Surrogate-model predictions

formula & symmetry & case & method & result \\
\hline
zinc-blende GaAs & F-43m & Al on Ga's site next to a vacancy of Ga & estimated HSE & E$_b$ (positive if bound) for neutral defects 0.03 eV \\
monoclinic HfO$_2$ & - & arsenic–tantalum complex (As$_{O}$–Ta$_{Hf}$) & ML-predicted HSE & E$_b$ (positive if bound) for E$_F$ at the CBM 0.44 eV \\
h-BN & P63/mmc & Cl on N's site next to interstitial C & ML-predicted HSE & E$_b$ (positive if bound) for neutral defects 4.28 eV \\
beta-Ga$_2$O$_3$ & C2/m & molybdenum–niobium complex (Mo$_{Ga}$–Nb$_{Ga}$) & estimated HSE & E$_b$ (positive if bound) for (Mo$_{Ga}$–Nb$_{Ga}$)$^{+3}$ from Mo$_{Ga}^{+1}$ + Nb$_{Ga}^{+2}$ -0.58 eV \\